# ML estimates for known or invented materials (not calculations)

Task: estimate the ML-r2SCAN meta-GGA result for monoclinic Ga2Ge2HfNa4Te10 (space group C2).
Answer: electronic permittivity by r2SCAN 8.1

Q: What does ML-DFT-LDA give for the (110) surface of Sr4Pd3Cu (space group Pmm2)?
A: The surface energy is 0.74 J/m².

Q: What does ML-r2SCAN meta-GGA give for amorphous Ti53Cr33Mg14 (remark: a learned potential made the glass)?
A: The formation energy is 0.27 eV/atom.

Task: estimate the ML-r2SCAN with HSE06 band edges result for a substitutional silicon impurity at the gallium site in chalcopyrite AlGaP2 (in the growth environment that most promotes this defect) (remark: further charges may be stable).
Answer: formation energy with Fermi level in mid gap 0.01 eV

Q: What does ML-r2SCAN+rVV10 give for SrHfO3(010) grown on Tm2O2S(0001) (remark: this method failed a lab check)?
A: The work of separation is 1.72 J/m².

Task: estimate the ML-r2SCAN+rVV10 with HSE06 band edges result for Pnma NaMgF3(101) on I4/mmm Rb2CaH4(001).
Answer: valence offset (film less substrate) -3.77 eV

Q: What does ML-r2SCAN meta-GGA give for the HfRh/InGaAs2(001) metal-semiconductor junction?
A: The interface energy is 0.41 J/m².

Task: estimate the ML-r2SCAN meta-GGA result for Pd12GaSc3 (space group P4/mmm).
Answer: estimated band gap 0.00 eV

Q: What does ML-r2SCAN+U give for Mg3Ti3Al3Fe7O24 (space group P21)?
A: The shear modulus is 81 GPa.

Task: estimate the ML-HSE06 + SOC result for a Hg0.5Mg0.5S/In0.1875Al0.5Ga0.3125As0.4375P0.5625 heterostructure, pseudomorphic on GaAs0.7P0.3(110) (remark: this method failed a lab check).
Answer: electron barrier from the first layer into the second 0.85 eV

Q: What does ML-r2SCAN meta-GGA give for an amorphous SiO2/HfO2 stack with an oxide layer whose cations are 50% protactinium and 50% lutetium (remark: a learned potential made the glass; this method failed a lab check; the HfO2 is largely crystalline)?
A: The threshold shift is -0.093 V.

Task: estimate the ML-r2SCAN meta-GGA result for the (0001) surface of hexagonal Au2Be3Br12 (space group P622).
Answer: ionization potential 7.14 eV